Machine-learning estimates, not calculations

According to estimated DFT-HSE06, Cu on Zr's site next to Hf on Zr's site in monoclinic ZrO2 (P21/c) has a binding energy (positive if they attract) (Cu_Zr(-2) + Hf_Zr(0) → Cu_Zr–Hf_Zr(-2)) of 0.06 eV.